Machine-learning estimates, not calculations

P3121 Te(10-10) covered by I-42m Cu2ZnGeS4(110) by ML-predicted r²SCAN+rVV10 -> interfacial work of separation 0.37 J m-2